# Values estimated by a neural network for possibly hypothetical materials

KTaO3/BaxCa1−xTiO3 (x = 0.5) heterostructure on a (001) Ba0.5Sr0.5Hf0.25Sn0.75O3 substrate
functional: an ML model of a dielectric-dependent hybrid + SOC
remark: this method failed a lab check
valence band offset of KTaO3 with respect to Ba0.5Ca0.5TiO3: -0.23 eV